Calculated results with some random noise added

formula  symmetry  system  method  remark  result
hexagonal La2O3  -  complex of an Al atom occupying a La site and Y on the La site  approximate HSE06  the host may rearrange around Al_La–Y_La(+1)  fixed-charge binding energy (q = +1) -0.07 eV
β-Si3N4  P63/m  nearest-neighbor pair of Hf at a Si site and B replacing a Si atom  approximate HSE06  -  energy released by the reaction B_Si(0) + Hf_Si(0) → B_Si–Hf_Si(0) -0.01 eV
HfZrO4  Pc  single N atom replacing O immediately neighbouring Sr substituting for Hf, an ordered alloy  approximate HSE06  -  energy released by the reaction N_O(-1) + Sr_Hf(-2) → N_O–Sr_Hf(-3) -0.35 eV
wurtzite GaN  -  substitutional Mg on the Ga site adjacent to substitutional In on the Ga site  approximate HSE06  a level of In_Ga–Mg_Ga(0) may be missing  complex binding energy, In_Ga(0) + Mg_Ga(0) → In_Ga–Mg_Ga(0) -0.2 eV
monoclinic ZrO2  P21/c  C on O's site next to Ta on Zr's site  approximate HSE06  -  binding energy evaluated at the conduction band's bottom 0.25 eV
bixbyite Y2O3  -  Ge on the Y sublattice as a nearest neighbour of Hf substituting for Y  approximate HSE06  some electrons of Ge_Y(-2) may be the host's own  stabilization energy of the pair in Ge_Y(-2) + Hf_Y(0) → Ge_Y–Hf_Y(-2) 1.14 eV
diamond  -  Be_C-P_C complex  approximate HSE06  -  binding energy of the 0 complex 1.29 eV
α-quartz GeO2  -  Hf_Ge-V_Ge pair  approximate HSE06  the host may rearrange around Hf_Ge–v_Ge(+1); v_Ge can rearrange into a lower defect  binding energy (positive if they attract) (Hf_Ge(+1) + v_Ge(0) → Hf_Ge–v_Ge(+1)) 1.99 eV
monoclinic HfO2  P21/c  S substituting for O next to the Li interstitial  approximate HSE06  S_O–Li_i(+7) may not be converged; the host may rearrange around S_O–Li_i(+7); S_O(+8) may not be converged; a level of S_O–Li_i may be missing  equilibrium binding energy at the host's own trapped hole's level -1.66 eV
alpha-Al2O3  R-3c  nearest-neighbour configuration of one Cu atom in an interstitial position and a single C atom replacing O  approximate HSE06  C_O–Cu_i(+8) may not be converged; C_O(+6) may not be converged; a level of C_O–Cu_i may be missing  binding energy (positive if they attract) (C_O(+6) + Cu_i(+2) → C_O–Cu_i(+8)) -2.68 eV
4H-SiC  -  Ga on Si's site next to P on C's site  approximate HSE06  -  neutral complex dissociation energy 3.76 eV
α-quartz SiO2  P3221  first-neighbour pair formed by an extra O atom between lattice sites and the Sn_Si substitutional defect  approximate HSE06  the host may rearrange around Sn_Si–O_i(-1)  binding energy (Fermi level at mid-gap) 0.3 eV